Output of a DFT surrogate:

Within ML-DFT-r2SCAN, orthorhombic Sr6GaSi2Ir6 in I222, no. 23 is found to have a formation enthalpy of -0.6 eV/atom.
ZrTaZn3BN6 in P1 was studied in ML-DFT-r2SCAN, where its formation enthalpy equals -0.8 eV/atom.